Estimates for ideal, clean interfaces

[surrogate r2SCAN+rVV10] cubic FeRh(110)/orthorhombic Ta5B6(111) interface: work of separation per unit area = 4.18 J/m2
[surrogate r2SCAN+rVV10] Ama2 Sr2SnS4(100) on I4/mmm Rb2HgO2(101): work of separation per unit area = 0.75 J/m2
[surrogate r2SCAN+rVV10] trigonal Ti3O(0001)/monoclinic In2Ge2O7(010) interface (remark: this method failed a lab check: work of separation): work of separation per unit area = 3.93 J/m2
[surrogate r2SCAN+rVV10] P6/mmm SrPd5(10-10) on Pm-3m ZrRu(100): work of separation per unit area = 4.73 J/m2
[surrogate r2SCAN+rVV10] hexagonal TaSi2(0001)/fcc Al(111) interface: work of separation per unit area = 3.3 J/m2
[surrogate r2SCAN+rVV10] tetragonal Sn(100)/tetragonal CdGeAs2(101) interface (remark: this method failed a lab check: work of separation): work of separation per unit area = 0.5 J/m2
[surrogate r2SCAN+rVV10] orthorhombic Mo2C(010)/C15 LuIr2(111) interface: work of separation per unit area = 4.6 J/m2
[surrogate r2SCAN+rVV10] orthorhombic Pt3Ge2(001)/rhombohedral KLaO2(0001) interface (remark: this method failed a lab check: work of separation): work of separation per unit area = 0.61 J/m2
[surrogate r2SCAN+rVV10] Cmcm InI(010) on Fm-3m PbS(100): work of separation per unit area = 0.38 J/m2
[surrogate r2SCAN+rVV10] hexagonal Be(0001)/cubic TiIr3(110) interface: work of separation per unit area = 5.21 J/m2
[surrogate r2SCAN+rVV10] B-terminated aluminium diboride-type TaB2(0001) with a Sn(100) overlayer (remark: this method has passed no lab check, and failed one on pairs that react): interface separation energy = 1.45 J/m2
[surrogate r2SCAN+rVV10] Pm-3m YAg(110) on F-43m InSb(110) (remark: this method failed a lab check: work of separation): work of separation per unit area = 1.65 J/m2